At the ML-r²SCAN+rVV10 shifted to the HSE06 gap level, the strontium barium telluride SrBaTe$_{2}$ (space group Pma2) shows a refractive index at long wavelengths of 2.34.
According to ML-r²SCAN, intermetallic Re$_{4}$Ga$_{11}$ (space group P$\bar{1}$) has an interband ε2 (2 eV) of 13.7.